Surrogate-model predictions for real and hypothetical materials (not calculations)

Ge$_3$Pd [Cmce, #64]; ML-r²SCAN; interband ε2 (3 eV) 18.6